Neural-network predictions for materials that may not exist (not simulated directly)

ML-r2SCAN gives Y3IrNi2Sb3 in P-62m a formation energy of -0.9 eV/atom.

ML-r2SCAN gives Zr₂CoSi in P6₃/mmc a plasma frequency of 2.7 eV.

ML-HSE06 predicts that the (201̄) facet of Ti₃Ga₂N₂O₆ in Cm (from the bulk band edges) has an ionization potential of 7.4 eV.

ML-r2SCAN predicts that the (023) surface of Mn3CuSe in Cmcm has a work function of 4.0 eV.

ML-HSE06 predicts that sulfur-site fluorine in Hf₂N₂S in Immm (remark: further charges may be stable) has a transition level above valence band (+1/0) of 2.5 eV.

ML-HSE06+SOC gives the interface of In₀.₄₃₇₅Ga₀.₅₆₂₅As₀.₄₃₇₅Sb₀.₅₆₂₅ with MgSeTe (75% Te), coherently strained to (001)-oriented GaSb (remark: this method failed a lab check) a hole barrier from the first layer into the second of 1.3 eV.

ML-r2SCAN+rVV10 with HSE06 band edges gives boron-site silicon in Sb₂₄BAs₇S₄₈ in Cm (at the allowed chemical potentials that minimize its formation energy) (remark: further charges may be stable) a formation energy with Fermi level in mid gap of 0.4 eV.

ML-r2SCAN with HSE06 band edges gives ScPd₃ on ZnSe(110) (remark: this method failed a lab check) an electron barrier of 0.7 eV.

ML-r2SCAN+rVV10 gives Ca₂Zn₃Al₅ in Ibam a shear modulus of 42 GPa.

ML-r2SCAN predicts that Sc₃In on InAlAs₂(110) has an interface energy of -1.1 J/m².

ML-RPBE predicts that the (011̄2) facet of Ac₅GeTe₄ in P3̄ has an adsorption energy of OH by RPBE of -1.6 eV.

ML-r2SCAN gives the (310) facet of Ti₁₁Pt₄ in P4₂/mnm a work function of 3.8 eV.

ML-HSE06 predicts that Ni₃(P₂O₇)₂ in P2₁/c has a predicted band gap of 0.3 eV.

ML-r2SCAN predicts that LiNaHfCl₆ in P3̄1c has a hole mass of 5 m_e.

ML-r2SCAN gives YbLaH₃ in Pm3̄m a shear modulus of 40 GPa.

ML-r2SCAN gives Na₂PtO₃ in Fddd (temperature: 300) a mean lattice thermal conductivity with one isotope of each element at 300 K by the Boltzmann equation in r2SCAN of 11 W/(m K).

ML-r2SCAN on a learned potential's paths predicts that palladium diffusion via vacancies in PdRhP in Pnma (path: the easiest) has a migration barrier of 1.4 eV.

ML-r2SCAN predicts that SrMg₄Al₄Pb₂O₁₅ in R3m has a mean lattice thermal conductivity with one isotope of each element at 300 K by the Boltzmann equation in r2SCAN of 6 W/(m K).

ML-r2SCAN+rVV10 gives amorphous AsSeS (atomic ratio As:Se:S = 39:8:53) (remark: a learned potential made the glass) a density of 3.3 g/cm³.

ML-r2SCAN+rVV10 with HSE06 band edges predicts that Fm-3m LaSe(100) on Pnma SnSe(100) (remark: this method failed a lab check) has an electron barrier of -0.2 eV.

an ML model of the study of adsorption in HSE06 (starting from r2SCAN's structures) gives the (0001) surface of La2NCl in R-3m an adsorption energy of O by HSE06 of -2.8 eV.

ML-r2SCAN predicts that Cd₃Be₂O₅ in I4/mmm has a formation energy of -1.7 eV/atom.

ML-r2SCAN+U predicts that Ba₂MnO₃ in Pnma (remark: without LO-TO splitting) has a highest zone-center phonon of 510 cm-1.

ML-r2SCAN predicts that K₄IrO₅ in I4 has a hole mass of 33 m_e.